According to ML-r²SCAN, Sn4IrGa3La2 in P-4b2 has a volume of 24.3 Å³ per atom.